# Estimates from a network trained on simulations for materials that may not exist

With ML-DFT-r2SCAN, we obtain for N<sub>9</sub>Re (space group P4/mmm, No. 123) a bulk modulus of 21.9 GPa.

With ML-DFT-r2SCAN, we obtain for Ca<sub>6</sub>Sc<sub>9</sub>Tl<sub>3</sub>In<sub>4</sub>O<sub>27</sub> (space group Cm, No. 8) an estimated bandgap energy of 2.88 eV.

With ML-r2SCAN+rVV10, we obtain for amorphous Bi<sub>0.75</sub>Pb<sub>0.25</sub>O<sub>1.38</sub> (remark: a learned potential made the glass) an elastic modulus (E) of 32.7 GPa.

Calculations on Hg<sub>2</sub>SrIn<sub>2</sub>Bi<sub>4</sub> (space group C2/m, No. 12) with ML-r2SCAN+rVV10 yield a bulk modulus of 36.5 GPa.

Calculations on CaSmScMoO<sub>6</sub> (space group Pc, No. 7) with ML-DFT-HSE06 yield an optical dielectric constant of 4.74.

With ML-DFT-r2SCAN, we obtain for the (010) surface of SrPd<sub>4</sub>Si<sub>2</sub> (space group Cmmm, No. 65) a work function φ of 1.88 eV.

With ML-r2SCAN+rVV10 with HSE06 band edges, we obtain for Pd on Bi's site in Hf2Pd2AlBi (space group I-42d) (remark: further charges may be stable) a (0/−) thermodynamic transition level above the valence band edge of 0.27 eV.

With ML-DFT-r2SCAN, we obtain for Dy<sub>2</sub>B<sub>4</sub>Te<sub>2</sub>PbO<sub>15</sub> (space group C2, No. 5) an elastic shear modulus of 47.5 GPa.

With ML-DFT-HSE06, we obtain for ordered K<sub>3</sub>TlTa<sub>0.5</sub>Nb<sub>0.5</sub>O<sub>3</sub>F<sub>3</sub> (space group Amm2, No. 38) an estimated bandgap energy of 3.47 eV.

With ML-DFT-r2SCAN, we obtain for the (11-23) surface of Dy<sub>4</sub>Al<sub>3</sub> (space group R-3m, No. 166) a specific surface energy of 1.22 J/m².

With ML-r2SCAN+U+rVV10, we obtain for V<sub>2</sub>PdO<sub>6</sub> (space group P-31m, No. 162) an estimated bandgap energy of 0.43 eV.

With ML-DFT-r2SCAN, we obtain for the (011) surface of Ca5MgSnP5 (space group P-1) an ionization potential (IP) of 3.43 eV.

With ML-r2SCAN+rVV10, we obtain for RuSi(100)/KDyS<sub>2</sub>(0001) (remark: this method failed a lab check) a separation work of 0.41 J/m².

Calculations on AlAs0.4375Sb0.5625/In0.625Al0.375As0.4375P0.5625 on InP(001) with ML-HSE06 with spin–orbit coupling (remark: this method failed a lab check) yield a valence band step from the second layer to the first layer of 0.45 eV.

With ML-r2SCAN+rVV10, we obtain for amorphous Ta<sub>0.49</sub>Si<sub>0.36</sub>Zr<sub>0.15</sub>O<sub>2.25</sub> (remark: a learned potential made the glass) a gravimetric density of 5.36 g/cm^3.

With ML-r2SCAN+rVV10, we obtain for AgMg(110) on BaF2(111) (fluorite structure) (remark: this method failed a lab check) an ideal work of separation (W<sub>sep</sub>) of 0.56 J/m².

Calculations on amorphous Se<sub>0.72</sub>Te<sub>0.25</sub>Si<sub>0.03</sub> with ML-r2SCAN with HSE06's shift (remark: a learned potential made the glass; this method failed a lab check) yield an estimated optical band gap (Tauc) of 0.98 eV.

Calculations on amorphous Si94Ta6 oxide with ML-r2SCAN+rVV10 (remark: a learned potential made the glass) yield a formation energy per atom (E<sub>form</sub>) of -2.99 eV atom⁻¹.

With ML-r2SCAN+rVV10 with HSE06 band edges, we obtain for Na<sub>2</sub>O(111) on GaSb(110) a valence band step from the substrate to the film of -0.64 eV.

Calculations on the (011) surface of MnTe<sub>8</sub>O<sub>4</sub>F<sub>4</sub>·4H<sub>2</sub>O (space group P-1, No. 2) (from the bulk band edges) with ML-DFT-HSE06 yield an ionization potential (IP) of 5.55 eV.

Calculations on Ba<sub>2</sub>PtPd<sub>3</sub>Zn<sub>4</sub> (space group P-4m2, No. 115) with ML-r2SCAN+rVV10 yield an ω<sub>p</sub> of 3.85 eV.

Calculations on the (10-11) surface of TlCuMgSnS<sub>4</sub> (space group P3<sub>1</sub>, No. 144) with ML-DFT-r2SCAN yield a specific surface energy of 0.34 J/m².

With ML-RPBE, we obtain for the (10-10) surface of NbNi<sub>6</sub>Zn<sub>5</sub> (space group P-62m, No. 189) a DFT (RPBE) adsorption energy for H* of -0.55 eV.

With ML-r2SCAN+rVV10, we obtain for amorphous Te<sub>0.44</sub>Sb<sub>0.37</sub>As<sub>0.13</sub>Ge<sub>0.06</sub> (remark: a learned potential made the glass) an elastic modulus (E) of 23.3 GPa.

With ML-r2SCAN+U, we obtain for Sr<sub>2</sub>V<sub>3</sub>O<sub>9</sub> (space group C2/m, No. 12) a bulk modulus of 84 GPa.

With ML-DFT-HSE06, we obtain for Al-site Ni (NiAl) in Al<sub>4</sub>SnSe<sub>7</sub> (space group Pc, No. 7) (remark: further charges may be stable) a (+/0) thermodynamic transition level above the valence band edge of 0.04 eV.

Calculations on the (11-4) surface of KNa<sub>2</sub>TlCl<sub>4</sub> (space group P2/m, No. 10) with ML-r2SCAN+rVV10 yield an ionization potential (IP) of 5.85 eV.

With ML-DFT-r2SCAN, we obtain for Fe<sub>0.41</sub>Co<sub>0.28</sub>B<sub>0.18</sub>Ta<sub>0.13</sub> glass (remark: a learned potential made the glass) a gravimetric density of 9.65 g/cm^3.

With ML-r2SCAN+U, we obtain for Ca<sub>7</sub>Hf<sub>14</sub>ScFeO<sub>31</sub> (space group Pca2<sub>1</sub>, No. 29) a hole effective mass of 4.7 m_e.

With ML-DFT-HSE06, we obtain for O-site S (SO) in Bi<sub>6</sub>ZnO<sub>7</sub>(PO<sub>4</sub>)<sub>2</sub> (space group C2, No. 5) (remark: further charges may be stable) a (+/0) thermodynamic transition level above the valence band edge of 1.10 eV.

With ML-r2SCAN+rVV10, we obtain for Na(110) bonded to wurtzite-structured ZnO(10−10) (remark: this method failed a lab check) an ideal work of separation (W<sub>sep</sub>) of 1.04 J/m².

Calculations on a-ZrO<sub>2</sub> covered by crystalline NbYN<sub>2</sub> with ML-DFT-r2SCAN (remark: a learned potential made the glass) yield a rigid work of separation of 2.60 J/m².